Surrogate-model predictions

surrogate r2SCAN+rVV10 run on P4/mmm TaRu(110) on I4/mcm Ir3Si(110) finished: ideal work of separation = 6.65 J/m²
surrogate r2SCAN+rVV10 run on P6/mmm ScB2(0001) with an Im-3m Ta(111) overlayer finished: ideal work of separation = 5.63 J/m²
surrogate r2SCAN+rVV10 run on F-43m InAs(100) with a Fm-3m VN(100) overlayer (remark: this method failed a lab check: work of separation) finished: ideal work of separation = 0.76 J/m²
surrogate r2SCAN+rVV10 run on P-3m1 SiTe2(10-10) with a P6/mmm YB2(10-10) overlayer finished: ideal work of separation = 2.79 J/m²
surrogate r2SCAN+rVV10 run on Fm-3m YH2(110) on P-6m2 TaN(10-11) finished: ideal work of separation = 3.04 J/m²
surrogate r2SCAN+rVV10 run on I4_1/amd NbBO4(110) with a Fm-3m LiBr(100) overlayer finished: ideal work of separation = 0.45 J/m²
surrogate r2SCAN+rVV10 run on P6_3/mmc V2AlC(0001) with an Im-3m Fe(110) overlayer finished: ideal work of separation = 5.49 J/m²
surrogate r2SCAN+rVV10 run on Fd-3m LuIr2(111) with a Cmcm CaAg(010) overlayer finished: ideal work of separation = 2.86 J/m²
surrogate r2SCAN+rVV10 run on P21/m MoTe2(001) on P63/mmc Sm(0001) finished: ideal work of separation = 1.93 J/m²
surrogate r2SCAN+rVV10 run on F-43m GaP(110) with a Pnma YCrO3(100) overlayer finished: ideal work of separation = 1.65 J/m²
surrogate r2SCAN+rVV10 run on Im-3m W(110) on I-4 Ni3P(101) finished: ideal work of separation = 4.72 J/m²
surrogate r2SCAN+rVV10 run on Pnma LaInO3(110) with a F-43m AlAs(110) overlayer finished: ideal work of separation = 1.54 J/m²
surrogate r2SCAN+rVV10 run on P4_2/nmc HfO2(001) with a Pnma IrGe(011) overlayer (remark: this method failed a lab check: work of separation) finished: ideal work of separation = 1.01 J/m²
surrogate r2SCAN+rVV10 run on Fm-3m Rh2P(110) on Pm-3m SrTiO3(110) (remark: this method failed a lab check: work of separation) finished: ideal work of separation = 1.19 J/m²
surrogate r2SCAN+rVV10 run on Im-3m Na(100) with an I4/mcm Zr2Si(101) overlayer finished: ideal work of separation = 1.06 J/m²
surrogate r2SCAN+rVV10 run on Pm-3m TiRu(111) on Fm-3m LaSe(100) finished: ideal work of separation = 2.35 J/m²
surrogate r2SCAN+rVV10 run on I-4m2 KGa3(112) on P4/nmm CaHCl(001) finished: ideal work of separation = 0.26 J/m²
surrogate r2SCAN+rVV10 run on Pm-3m YB6(111) with a Pm-3m ScAl3(111) overlayer finished: ideal work of separation = 2.98 J/m²
surrogate r2SCAN+rVV10 run on I4/mcm W5Si3(100) with a P-6m2 MoC(11-20) overlayer finished: ideal work of separation = 2.87 J/m²
surrogate r2SCAN+rVV10 run on Pm-3m Ca3SnO(110) with a Fm-3m HfO2(110) overlayer finished: ideal work of separation = 1.58 J/m²
surrogate r2SCAN+rVV10 run on P6_422 TaSi2(10-10) with a Fm-3m Pt(100) overlayer finished: ideal work of separation = 5.2 J/m²
surrogate r2SCAN+rVV10 run on P4_2/mnm CoGa3(100) with a Pnma TiSi(001) overlayer finished: ideal work of separation = 2.49 J/m²
surrogate r2SCAN+rVV10 run on Cmcm Hf3AlN(001) with a P4/mmm MnPt(101) overlayer finished: ideal work of separation = 3.52 J/m²
surrogate r2SCAN+rVV10 run on Fm-3m Cs2PbCl6(110) with a Pm-3m YbHg(100) overlayer (remark: this method failed a lab check: work of separation) finished: ideal work of separation = 2.94 J/m²
surrogate r2SCAN+rVV10 run on Fddd TiGe2(010) with an I4/mmm TiH2(112) overlayer finished: ideal work of separation = 1.99 J/m²
surrogate r2SCAN+rVV10 run on Fm-3m Yb(100) with a P6/mmm NbAu2(11-20) overlayer finished: ideal work of separation = 2.94 J/m²
surrogate r2SCAN+rVV10 run on I41md TaP(001) on Im-3m W(110) finished: ideal work of separation = 5.76 J/m²
surrogate r2SCAN+rVV10 run on Fm-3m Pt(100) on Pnnm CaCl2(010) (remark: this method failed a lab check: work of separation) finished: ideal work of separation = 0.81 J/m²
surrogate r2SCAN+rVV10 run on Pm-3m ScF3(100) on P4/nmm PbBrF(001) finished: ideal work of separation = 0.4 J/m²
surrogate r2SCAN+rVV10 run on P-3m1 CaMg2Sb2(0001) with a Fm-3m Co2MnSi(111) overlayer (remark: this method failed a lab check: work of separation) finished: ideal work of separation = 2.19 J/m²
surrogate r2SCAN+rVV10 run on Fm-3m Cs2PtCl6(110) with an Imma NiFe2O4(100) [spinel (110)] overlayer finished: ideal work of separation = 0.38 J/m²
surrogate r2SCAN+rVV10 run on Cd(0001) bonded to aluminium diboride-structured ScB2(10−11) (remark: this method has passed no lab check, and failed one on pairs that react) finished: ideal work of separation = 1.56 J/m²